Estimated by a model fitted to DFT

ML-estimated r2SCAN+rVV10 gives TaS<sub>3</sub> (10-2) (P2<sub>1</sub>/m) with a NiSi (001) (Pnma) overlayer an ideal work of separation (W<sub>sep</sub>) of 1.18 J/m^2.

ML-estimated r2SCAN+rVV10 predicts that SrMg<sub>2</sub>Sb<sub>2</sub> (0001) (P-3m1) with a Zr<sub>5</sub>Si<sub>3</sub> (0001) (P6<sub>3</sub>/mcm) overlayer (remark: this method failed a lab check: work of separation) has an ideal work of separation (W<sub>sep</sub>) of 2.39 J/m^2.

ML-estimated r2SCAN+rVV10 predicts that ThTe (110) (Pm-3m) with a Ta<sub>2</sub>GaC (0001) (P6<sub>3</sub>/mmc) overlayer has an ideal work of separation (W<sub>sep</sub>) of 2.87 J/m^2.

ML-estimated r2SCAN+rVV10 gives V<sub>2</sub>GaC (0001) (P6<sub>3</sub>/mmc) with a Pt<sub>2</sub>B (10-10) (P6<sub>3</sub>/mmc) overlayer an ideal work of separation (W<sub>sep</sub>) of 5.24 J/m^2.

ML-estimated r2SCAN+rVV10 predicts that LaSe (100) (Fm-3m) with a LuPd (100) (Pm-3m) overlayer has an ideal work of separation (W<sub>sep</sub>) of 1.53 J/m^2.

ML-estimated r2SCAN+rVV10 gives PdP<sub>2</sub>O<sub>6</sub> (010) (Pmna) with a Fe<sub>3</sub>Al (100) (Fm-3m) overlayer (remark: this method failed a lab check: work of separation) an ideal work of separation (W<sub>sep</sub>) of 1.29 J/m^2.

ML-estimated r2SCAN+rVV10 gives the Mo (110)–anatase-structured TiO<sub>2</sub> (001) interface (remark: this method failed a lab check: a work of adhesion's change between two substrates) a separation work of 2.22 J/m^2.

ML-estimated r2SCAN+rVV10 predicts that MgWO<sub>4</sub> (11-1) (P2/c) with a ThIr<sub>5</sub> (11-21) (P6/mmm) overlayer (remark: this method failed a lab check: work of separation) has an ideal work of separation (W<sub>sep</sub>) of 1.35 J/m^2.

ML-estimated r2SCAN+rVV10 gives SrSn (001) (Cmcm) with an Al (111) (Fm-3m) overlayer an ideal work of separation (W<sub>sep</sub>) of 1.11 J/m^2.

ML-estimated r2SCAN+rVV10 gives As<sub>2</sub>Te<sub>3</sub> (001) (C2/m) with a Sb<sub>2</sub>TeSe<sub>2</sub> (0001) (R3m) overlayer an ideal work of separation (W<sub>sep</sub>) of 0.28 J/m^2.

ML-estimated r2SCAN+rVV10 predicts that Sc<sub>2</sub>Te<sub>3</sub> (001) (Fddd) with an Os (0001) (P6<sub>3</sub>/mmc) overlayer (remark: this method failed a lab check: work of separation) has an ideal work of separation (W<sub>sep</sub>) of 1.69 J/m^2.

ML-estimated r2SCAN+rVV10 gives PbZrO<sub>3</sub> (001) (Pbam) with an AgAlSe<sub>2</sub> (101) (I-42d) overlayer an ideal work of separation (W<sub>sep</sub>) of 1.34 J/m^2.